Machine-learning estimates, not calculations

compound  symmetry  case  functional  result
GaP  F-43m  N substituting P and migrating via a P vacancy carrying total charge +1, zinc-blende  ML-HSE06  migration barrier 2.84 eV
MoS2  P63/mmc  Cl migration by the interstitial mechanism, bulk 2H, charge +1  ML-predicted HSE06  activation energy for migration 0.81 eV
rhombohedral YOF  -  W atom at an interstitial site, q = +2  ML-r2SCAN  migration enthalpy 1.63 eV
TiO2  I41/amd  Sn migration by the interstitial mechanism, anatase, charge 0  surrogate r2SCAN  migration barrier 1.04 eV